Machine-learning estimates, not calculations

1. tetragonal Ti5Te4(110)/bcc Ta(100) interface: ML-r²SCAN+rVV10 ideal work of separation 2.01 J m⁻²
2. Pm-3n Mo3Ge(110) on Cmce Ga(111): ML-r²SCAN+rVV10 ideal work of separation 4.33 J m⁻²
3. cubic Fe4N(110)/cementite-type Cr3C(010) interface: ML-r²SCAN+rVV10 ideal work of separation 6.06 J m⁻²
4. cubic RuAl(110)/half-Heusler LiZnP(110) interface: ML-r²SCAN+rVV10 (remark: this method failed a lab check: work of separation) ideal work of separation 2.49 J m⁻²
5. tetragonal Ir3Si(001)/β-W(100) interface: ML-r²SCAN+rVV10 ideal work of separation 6.96 J m⁻²
6. β-Ta2N(10-10)/orthorhombic Ru2Si(010) interface: ML-r²SCAN+rVV10 ideal work of separation 4.38 J m⁻²
7. NiAl(110) on top of N-terminated Ta2N(11−21): ML-r²SCAN+rVV10 (remark: this method has passed no lab check, and failed one on pairs that react) ideal work of separation 2.51 J m⁻²
8. Pt3Sn(111) on top of SnO2(100): ML-r²SCAN+rVV10 (remark: this method failed a lab check: a work of adhesion's change between two substrates) ideal work of separation 1.26 J m⁻²